According to ML-HSE06 hybrid DFT, Ta₂In₃Cu₃S₈ in C2, #5 has an electronic permittivity of 6.24. At the ML-r2SCAN meta-GGA level, Sc₆PoO₁₂ in Pna2₁, #33 shows an electronic permittivity by r2SCAN of 4.70. According to ML-r2SCAN meta-GGA, Cs7KSb2S in P-1 has an electronic permittivity by r2SCAN of 5.43. At the ML-HSE06 hybrid DFT level, HfCaNa₂O₄ in P2/m, #10 shows an electronic permittivity of 3.20. At the ML-r2SCAN meta-GGA level, MoSr₂O₅ in C2/m, #12 shows an electronic permittivity of 3.20. According to ML-r2SCAN meta-GGA, Bi₂Co₂GaAlLa₂O₁₂ in P1, #1 has an electronic permittivity of 6.35. According to ML-r²SCAN and r²SCAN+rVV10, Al6ON5Cl in Ccce has an electronic permittivity of 3.70. According to ML-HSE06 hybrid DFT, MgBiO₃ in P2₁/c, #14 has an electronic permittivity of 5.04. According to ML-r2SCAN meta-GGA, AlScSrO₄ in I4mm, #107 has an electronic permittivity of 3.95. According to ML-HSE06 hybrid DFT, RbSbF₆ in R-3m, #166 has an electronic permittivity of 1.91. At the ML-r2SCAN meta-GGA level, BeLiKH₄ in Pnma, #62 shows an electronic permittivity of 2.75. At the ML-HSE06 hybrid DFT level, BeSiAsP in Cc, #9 shows an electronic permittivity of 8.9. At the ML-r2SCAN meta-GGA level, AlRb₂F₅ in Cmcm, #63 shows an electronic permittivity of 1.93. At the ML-HSE06, on the structure from r²SCAN level, Li2Ba2O3 in I4/mmm shows an electronic permittivity in HSE06 of 3.61. According to ML-r2SCAN meta-GGA, Ta₄Sc₂Ca₄SrBaO₁₉ in Pn-3, #201 has an electronic permittivity of 4.38. At the ML-r2SCAN meta-GGA level, Bi₃VTi₂O₁₁ in P4₁, #76 shows an electronic permittivity by r2SCAN of 6.05.